Within ML-r²SCAN, the Sc2YGe6SbTe12(10-1) surface in P-1, No. 2 is found to have an ionisation energy of 4.9 eV.